Machine-learning estimates, not calculations

surrogate HSE06 gives Cu on Ga's site next to Zr on Ga's site in ZB GaAs (remark: shallow levels aren't counted) a transition level above valence band (0/-1) of 0.23 eV.

ML-HSE06 gives S substituting for O next to Si substituting for Ge in quartz-type GeO2 (remark: shallow levels aren't counted) a (+3/+2) level measured from the valence band maximum of 0.1 eV.